Note: every value here is a machine-learned estimate of the named method's result; none was calculated or measured. Some random noise has been added.

The minimum segregation energy (interface minus semiconductor interior, at the most favourable site) for the TaB2/Si(111) heterointerface hosting the Li_i defect (remark: an idealized interface), according to ML-predicted r²SCAN, is about -0.2 eV.
For an interface holding 1.4e15 atoms/cm² of S between W(110) and C-terminated W2C(110) (ζ-Fe2N structure) (remark: not checked against measurements), the relaxed separation work expected from ML-predicted r²SCAN is about 1.1 J m⁻².
Based on ML-predicted HSE06, the pairing energy (neutral pair from neutral constituents, energy cost of separating the pair) for a nearest-neighbor N_Si–Br_Ge pair in zinc-blende SiGe (F-43m, ordered alloy structure) is estimated at about 2.6 eV.
The ML-predicted HSE06 prediction for the stepwise interstitial binding energy of a vacancy whose nearest neighbours include three Te in silicon-I after capturing one Cr atom in an interstitial position (remark: all defects neutral) is 1.07 eV.
The ML-predicted r²SCAN value of the best-site segregation energy (interface minus semiconductor interior) for an extra Fe atom between lattice sites placed at the W5Si3-on-Si(111) interface (remark: an idealized interface) is -2.8 eV.
The ML-predicted HSE06 data give the binding energy E$_{b}$ (energy cost of separating the pair) for neutral defects for $\mathrm{Ti_{Zn}}$-$\mathrm{Al_{i}}$ in cubic ZnS as 1.16 eV.
For F at an interstitial site at the plane of contact between LaGe and Ge(110) (remark: an idealized interface), the ML-predicted r²SCAN best-site segregation energy (interface minus semiconductor interior) is about -3.11 eV.
The predicted bulk-to-interface segregation energy for TiCr2 on Si(111) with Cr at an interstitial site at the interface (remark: an idealized interface), using ML-predicted r²SCAN, is -2.7 eV.
Next is one S atom in place of a host Si atom at the interface that SiGe(110) forms with Ti (remark: an idealized interface), where ML-predicted r²SCAN puts the best-site segregation energy at -3.3 eV.
We consider interstitial Cu next to interstitial Nb in zinc-blende AlAs (F-43m), for which the ML-predicted HSE06 binding energy for neutral pair from neutral constituents (> 0 is attractive) is about 0.83 eV.
This section concerns a defect pair of an As-on-N substitution and a Se-on-N substitution (As_N–Se_N) in zincblende boron nitride, whose binding energy (positive if they attract) (between neutral defects) in ML-predicted HSE06 is about 0.52 eV.
For the Zr_i defect at an interface site in the Tl (hcp)/Ge(110) stack (remark: an idealized interface), we find the ML-predicted r²SCAN dopant segregation energy (best interface site relative to the semiconductor interior, negative if the interface is preferred) to be -2.0 eV.
The ML-predicted r²SCAN number for the impurity-modified work of separation of a film of NiAl(110) on Y-terminated YB2(0001) (aluminium diboride structure) with 1.1e15 atoms/cm² of S at the interface (remark: not checked against measurements) is about 1.8 J m⁻².
In the ML-predicted HSE06 description of In at a site normally held by W as a nearest neighbour of an extra Pd atom on the monolayer in 1L WSe2 (remark: all defects neutral), the pair binding energy is 2.1 eV.
What does ML-predicted r2SCAN+rVV10 give for the relaxed adhesion energy (work per area to split the interface, minimized over which surface keeps the impurity) of Ag(111) on Ta-terminated TaN(0001) (ε-TaN structure) with C at 0.92 monolayer coverage between them (remark: this method has passed no lab check, and failed one on pairs that react)? 1.2 J m⁻².
The ML-predicted HSE06 capture energy (drop in energy on adding one neutral interstitial to the neutral cluster) for a vacancy decorated with two C on adjacent substitutional sites in diamond-cubic germanium after capturing the Co_i defect is 3.67 eV.
